Machine-learning estimates, not calculations

{"formula": "monoclinic ZrO2", "case": "Ag on the Zr sublattice as a nearest neighbour of the O monovacancy", "xc": "surrogate HSE06", "binding energy of the +1 complex [eV]": 1.5}
{"formula": "monoclinic Ga2O3", "case": "Mo on Ga's site next to interstitial Mn", "xc": "ML-predicted HSE06", "binding energy evaluated at the host's own trapped hole's level [eV]": -2.95}
{"formula": "4H-silicon carbide", "case": "vanadium in an interstitial position complexed with a Si-site vacancy", "xc": "ML-HSE06", "binding energy (positive if they attract) (v_Si(0) + vanadium_i(+2) → v_Si–vanadium_i(+2)) [eV]": 3.87}
{"formula": "CaF2", "sg": "Fm-3m", "case": "Mo migration by the interstitial mechanism, fluorite-type, charge +2", "xc": "ML-HSE06", "kinetic barrier to long-range diffusion [eV]": 1.82}